ML-r2SCAN+rVV10 predicts that the neutral Se vacancy (Vac(Se)) in Cs3ZnVSe5 (cesium zinc vanadium selenide) (space group C2/m, monoclinic) (μ_Se at the Se-rich limit) has a formation energy E_f of 1.62 eV.

ML-r2SCAN predicts that the La-Pt-Ga compound LaPtGa3 (space group Amm2, orthorhombic) has a formation energy from the elements of -0.85 eV atom⁻¹.

ML-r2SCAN with HSE06's shift predicts that non-crystalline Si–Zr–Sr–O–N (28.9 at.% Si, 7.1 at.% Zr, 1.5 at.% Sr, 40.6 at.% O and 21.9 at.% N) (remark: a learned potential made the glass; this method failed a lab check) has a predicted band gap energy by the Tauc method of 4.02 eV.

ML-r2SCAN gives N solute in Ru at 850 K a GB segregation free energy of -1.09 eV.